Estimates for ideal, clean interfaces

When Ir (111) [Fm-3m] grown on PtTe (0001) [R-3m] is calculated with ML-predicted r²SCAN+rVV10, the work of separation is 1.93 J/m². We ran ML-predicted r²SCAN+rVV10 on P6/mmm SrPd5(10-10) on C2/m Ni3Sn4(100) and found that its work of separation is 3.39 J/m². When I41md NbAs(001) on I4/m Nb5Se4(100) is calculated with ML-predicted r²SCAN+rVV10, the work of separation is 2.22 J/m². We ran ML-predicted r²SCAN+rVV10 on Fm-3m VH2(111) on Pm-3m TbHg(111) and found that its work of separation is 2.32 J/m². We ran ML-predicted r²SCAN+rVV10 on Ta2Si (211) [I4/mcm] grown on CsH (100) [Fm-3m] (remark: this method failed a lab check: work of separation) and found that its work of separation is 0.95 J/m². When Ir (111) [Fm-3m] grown on TiB2 (0001) [P6/mmm] is calculated with ML-predicted r²SCAN+rVV10, the work of separation is 6.76 J/m². We ran ML-predicted r²SCAN+rVV10 on MnSb (10-10) [P63/mmc] grown on NbN (10-11) [P-6m2] and found that its work of separation is 2.36 J/m². When Pt2Ge3 (100) [Pnma] grown on Cu2MgSiSe4 (110) [Pmn21] is calculated with ML-predicted r²SCAN+rVV10 (remark: this method failed a lab check: work of separation), the work of separation is 1.05 J/m². We ran ML-predicted r²SCAN+rVV10 on IrGe4 (0001) [P3121] grown on Sc2O2S (0001) [P63/mmc] (remark: this method failed a lab check: work of separation) and found that its work of separation is 0.87 J/m². We ran ML-predicted r²SCAN+rVV10 on Pt (110) [Fm-3m] grown on YPt2 (110) [Fd-3m] and found that its work of separation is 4.62 J/m². When brookite-type TiO2 (110) covered by Na (110) is calculated with ML-predicted r²SCAN+rVV10 (remark: this method failed a lab check: a work of adhesion's change between two substrates), the work of separation is 1.37 J/m². When LaSeF (10-12) [P63/mmc] grown on ZrO2 (111) [Fm-3m] is calculated with ML-predicted r²SCAN+rVV10, the work of separation is 1 J/m².